Estimated by a model fitted to DFT

According to ML-predicted r2SCAN+rVV10, the 413 MAX phase AlTi₄N₃(0001)/monoclinic BiO₂(100) interface (remark: this method failed a lab check: work of separation) has a work of separation of 6.12 J/m². At the ML-predicted r2SCAN+rVV10 level, P63/mmc Sr(10-11) on P-3m1 MgBr2(0001) (remark: this method failed a lab check: work of separation) shows a work of separation of 0.29 J/m². According to ML-predicted r2SCAN+rVV10, Fd-3m TiW(110) [bcc (110)] on F-43m BeSe(110) (remark: this method failed a lab check: work of separation) has a work of separation of 2.02 J/m². According to ML-predicted r2SCAN+rVV10, the orthorhombic PtGeSe(010)/cubic CdS(110) interface has a work of separation of 0.39 J/m². According to ML-predicted r2SCAN+rVV10, P4/nmm TaMoN(001) on Pm-3m TiTc(111) has a work of separation of 3.09 J/m². According to ML-predicted r2SCAN+rVV10, a Cu(111) coating on LaInO₃(001) (remark: this method failed a lab check: a work of adhesion's change between two substrates) has a work of separation of 1.34 J/m². At the ML-predicted r2SCAN+rVV10 level, the face-centered cubic Th(110)/CrB-type NiB(110) interface shows a work of separation of 3.64 J/m². At the ML-predicted r2SCAN+rVV10 level, the tetragonal TiGa₃(001)/tetragonal CoPt(100) interface shows a work of separation of 4.27 J/m². According to ML-predicted r2SCAN+rVV10, Pm-3m TbHg(110) on I-42d AgGaTe2(101) (remark: this method failed a lab check: work of separation) has a work of separation of 1.58 J/m². According to ML-predicted r2SCAN+rVV10, the bct In(001)/enargite-type Cu₃PSe₄(110) interface (remark: this method failed a lab check: work of separation) has a work of separation of 0.5 J/m². According to ML-predicted r2SCAN+rVV10, the hexagonal Hf(10-11)/fcc Cu(111) interface has a work of separation of 3.69 J/m². According to ML-predicted r2SCAN+rVV10, I4/mcm Hf2Si(101) on P63/mmc Hf3Al3C5(0001) has a work of separation of 2.85 J/m².